{"compound": "Pt3Si(10-1)/MgAl2O4(100), coincidence cell 2", "method": "ML-r²SCAN+rVV10 with HSE06 band edges", "remark": "this method failed a lab check", "Schottky barrier to the conduction band [eV]": 3.59}
{"compound": "amorphous Zr50Ti26Mg24 oxide", "method": "ML-r²SCAN+rVV10", "remark": "a learned potential made the glass", "elastic modulus [GPa]": 132}